Formula & Method & Remark & Work per unit area to separate the interface into two free surfaces [J/m^2] \\
\hline
P42/mnm RuO2(110) on Fm-3m SrSe(100), fit 2 & ML-r2SCAN+rVV10 & this method failed a lab check & 0.9 \\
hexagonal WC(10-10)/cubic TiC(100), coincidence cell 2 & ML-r2SCAN+rVV10 & this method failed a lab check & 3.3 \\
orthorhombic YGe3(010)/SiC(110) [F-43m] & ML-r2SCAN+rVV10 & this method failed a lab check & 2.8 \\
hexagonal PrBr3(10-11)/orthorhombic ZnSiN2(100), coincidence cell 2 & ML-r2SCAN+rVV10 & this method failed a lab check & 0.6 \\